# Machine-learning estimates for possibly hypothetical materials (not calculations)

Formula  Space group  System  Method  Remark  Result
BaPd2S4  P21/m, monoclinic  sulfur-site chlorine, under the most favorable growth conditions for the defect  ML-r2SCAN with HSE06 band edges  further charges may be stable  defect formation enthalpy with the Fermi energy at midgap 1.27 eV
Cu6Zn3Sn3Se4S8  Cm, monoclinic  copper-site platinum  an ML model of the study of a defect (r2SCAN, against HSE06's band edges)  further charges may be stable  energy of formation of the defect with the Fermi energy at the gap centre, in the growth limit that favours it 2.19 eV
LaGaTeO6  P312, trigonal  gallium-site chromium, under the most favorable growth conditions for the defect  ML-r2SCAN with HSE06 band edges  further charges may be stable  defect formation enthalpy with the Fermi energy at midgap -0.11 eV
YWN3  C2/c, monoclinic  yttrium-site cesium, under the most favorable growth conditions for the defect  ML-r2SCAN with HSE06 band edges  further charges may be stable  defect formation enthalpy with the Fermi energy at midgap 4.66 eV
Sc2TiO5  Pnma  Al on Ti's site, in the growth that favours it most  ML-r2SCAN with HSE06 band edges  further charges may be stable  defect formation enthalpy with the Fermi energy at midgap 0.20 eV
PdPtS4  P21/c, monoclinic  nickel interstitial  an ML model of the study of a defect (r2SCAN+rVV10, against HSE06's band edges)  further charges may be stable  energy of formation of the defect with the Fermi energy at the gap centre, in the growth limit that favours it 1.45 eV
MgZrN2  P4/nmm  Mg vacancy, in the growth that favours it most  ML-r2SCAN with HSE06 band edges  further charges may be stable  defect formation enthalpy with the Fermi energy at midgap 3.58 eV
BaLa2MgS5  I4/mcm, tetragonal  lanthanum antisite on the barium site, under the most favorable growth conditions for the defect  ML-r2SCAN with HSE06 band edges  further charges may be stable  defect formation enthalpy with the Fermi energy at midgap -0.43 eV
Cd(HF)(AsF6)2  P21/c, monoclinic  cadmium-site aluminum, under the most favorable growth conditions for the defect  ML-r2SCAN with HSE06 band edges  further charges may be stable  defect formation enthalpy with the Fermi energy at midgap 0.12 eV
MgZn2(AsO4)2  P21/c, monoclinic  zinc antisite on the magnesium site, under the most favorable growth conditions for the defect  ML-r2SCAN with HSE06 band edges  further charges may be stable  defect formation enthalpy with the Fermi energy at midgap 0.12 eV
CaGaAlSe4  I-4, tetragonal  aluminum antisite on the selenium site, under the most favorable growth conditions for the defect  ML-r2SCAN+rVV10 with HSE06 band edges  further charges may be stable  defect formation enthalpy with the Fermi energy at midgap 3.56 eV
Y2O3  P-3m1, trigonal  hydrogen interstitial, under the most favorable growth conditions for the defect  ML-r2SCAN with HSE06 band edges  further charges may be stable  defect formation enthalpy with the Fermi energy at midgap 1.50 eV